Learned estimates of DFT results for materials that may not exist (not calculations):

When zirconium replacing lanthanum (ZrLa) in BaLaAuSeS2 in No. 63 is calculated with ML-r2SCAN+rVV10 with HSE06 band edges (remark: further charges may be stable), the charge-state transition level (+/0) referenced to the VBM is 1.79 eV.

We ran ML-HSE06 on an aluminum-site vacancy (VAl) in zinc aluminum selenide in No. 74 (remark: further charges may be stable) and found that its charge-state transition level (+/0) referenced to the VBM is 0.28 eV.

When the gold self-interstitial (Au_i) in Zr3Au3Bi4 in No. 220 is calculated with ML-DD-RSH-CAM (remark: further charges may be stable), the charge-state transition level (+/0) referenced to the VBM is 0.77 eV.

When chlorine replacing sulfur (ClS) in CsS3 in No. 2 is calculated with ML-r2SCAN+rVV10 with HSE06 band edges (remark: further charges may be stable), the charge-state transition level (+/0) referenced to the VBM is 0.47 eV.

We ran ML-HSE06 on In on Cd's site in AgCuCdSiSe4 in I-4 (remark: further charges may be stable) and found that its charge-state transition level (+/0) referenced to the VBM is 1.33 eV.

When aluminum replacing magnesium (Al_Mg) in Mg2VN3 in No. 36 is calculated with ML-HSE06 (remark: further charges may be stable), the charge-state transition level (+/0) referenced to the VBM is 2.51 eV.

We ran ML-r2SCAN with HSE06 band edges on nitrogen replacing oxygen (NO) in barium aluminum silicate in No. 93 (remark: further charges may be stable) and found that its charge-state transition level (+/0) referenced to the VBM is 1.21 eV.

When tin replacing indium (SnIn) in Ba2InGaO5 in No. 74 is calculated with ML-r2SCAN with HSE06 band edges (remark: further charges may be stable), the charge-state transition level (+/0) referenced to the VBM is 2.89 eV.

When nitrogen replacing oxygen (NO) in Na5Pr4Si4O16F in No. 82 is calculated with ML-r2SCAN with HSE06 band edges (remark: further charges may be stable; 4f levels left out), the charge-state transition level (+/0) referenced to the VBM is 1.46 eV.

When La on Ba's site in BaLaAlSe4 in P21/m is calculated with ML-r2SCAN with HSE06 band edges (remark: further charges may be stable), the charge-state transition level (+/0) referenced to the VBM is 2.15 eV.

We ran ML-r2SCAN with HSE06 band edges on zirconium replacing erbium (ZrEr) in ErBi2O4Cl in No. 123 (remark: further charges may be stable; 4f levels left out) and found that its charge-state transition level (+/0) referenced to the VBM is 2.43 eV.

When F vacancy in ZnMoO3F2 in Cmcm is calculated with ML-r2SCAN with HSE06 band edges (remark: further charges may be stable), the charge-state transition level (+/0) referenced to the VBM is 3.84 eV.

When neodymium replacing zinc (NdZn) in MgZnSe2 in No. 160 is calculated with ML-r2SCAN+rVV10 with HSE06 band edges (remark: further charges may be stable; 4f levels left out), the charge-state transition level (+/0) referenced to the VBM is 2.72 eV.

When phosphorus replacing oxygen (PO) in alpha-hexaboron monoxide is calculated with ML-DD-RSH-CAM (remark: further charges may be stable), the charge-state transition level (+/0) referenced to the VBM is 1.05 eV.

When iron replacing indium (FeIn) in In6WO12 in No. 148 is calculated with ML-HSE06 (remark: further charges may be stable), the charge-state transition level (+/0) referenced to the VBM is 0.88 eV.

We ran ML-r2SCAN with HSE06 band edges on terbium replacing magnesium (TbMg) in Mg2ZnSe2S in No. 36 (remark: further charges may be stable; 4f levels left out) and found that its charge-state transition level (+/0) referenced to the VBM is 3.33 eV.

We ran ML-DD-RSH-CAM on Li on B's site in AlB3O6 in Pnma (remark: further charges may be stable) and found that its charge-state transition level (+/0) referenced to the VBM is 2.71 eV.

When an oxygen-on-silicon antisite (OSi) in orthorhombic antiperovskite Sr3SiO is calculated with ML-DD-RSH-CAM (remark: further charges may be stable), the charge-state transition level (+/0) referenced to the VBM is 0.33 eV.

We ran ML-HSE06 on interstitial platinum (Pt_i) in scandium orthovanadate in No. 63 (remark: further charges may be stable) and found that its charge-state transition level (+/0) referenced to the VBM is 3.43 eV.

We ran ML-DD-RSH-CAM on interstitial Ni in NiAl2S3 in Cmc21 (remark: further charges may be stable) and found that its charge-state transition level (+/0) referenced to the VBM is 1.66 eV.

We ran ML-HSE06 on cobalt replacing hafnium (CoHf) in Ba2HfO4 in No. 139 (remark: further charges may be stable) and found that its charge-state transition level (+/0) referenced to the VBM is 0.40 eV.

When promethium replacing germanium (PmGe) in Cu2CdGeTe3S in No. 8 is calculated with ML-r2SCAN+rVV10 with HSE06 band edges (remark: further charges may be stable; 4f levels left out), the charge-state transition level (+/0) referenced to the VBM is 0.15 eV.

We ran ML-r2SCAN with HSE06 band edges on erbium replacing zinc (ErZn) in ZnTaO3F in No. 2 (remark: further charges may be stable; 4f levels left out) and found that its charge-state transition level (+/0) referenced to the VBM is 5.02 eV.

When a selenium-on-cadmium antisite (SeCd) in Cd4SeTe3 in No. 31 is calculated with ML-r2SCAN+rVV10 with HSE06 band edges (remark: further charges may be stable), the charge-state transition level (+/0) referenced to the VBM is 0.23 eV.

When V on Ga's site in CuGa3As2Se2 in P-4m2 is calculated with ML-HSE06 (remark: further charges may be stable), the charge-state transition level (+/0) referenced to the VBM is 0.01 eV.

When gallium replacing germanium (GaGe) in Ag2GeS3 in No. 36 is calculated with ML-r2SCAN with HSE06 band edges (remark: further charges may be stable), the charge-state transition level (+/0) referenced to the VBM is 0.06 eV.

When aluminum replacing zinc (AlZn) in RaSrZn2O2Se2 in No. 156 is calculated with ML-HSE06 (remark: further charges may be stable), the charge-state transition level (+/0) referenced to the VBM is 2.98 eV.

When strontium replacing copper (SrCu) in C24H22CuN4O10S2 in No. 2 is calculated with ML-r2SCAN with HSE06 band edges (remark: further charges may be stable), the charge-state transition level (+/0) referenced to the VBM is 2.08 eV.

When interstitial Sn in Sr4Sn3O10 in I4/mmm is calculated with ML-r2SCAN with HSE06 band edges (remark: further charges may be stable), the charge-state transition level (+/0) referenced to the VBM is 3.66 eV.

We ran ML-DD-RSH-CAM on silicon replacing boron (SiB) in Ba3(BO3)As in No. 194 (remark: further charges may be stable) and found that its charge-state transition level (+/0) referenced to the VBM is 1.00 eV.

When phosphorus replacing selenium (PSe) in BaHf2BeSe6 in No. 14 is calculated with ML-HSE06 (remark: further charges may be stable), the charge-state transition level (+/0) referenced to the VBM is 0.45 eV.

When N on C's site in CaB2C2 in I4/mcm is calculated with ML-r2SCAN with HSE06 band edges (remark: further charges may be stable), the charge-state transition level (+/0) referenced to the VBM is 0.95 eV.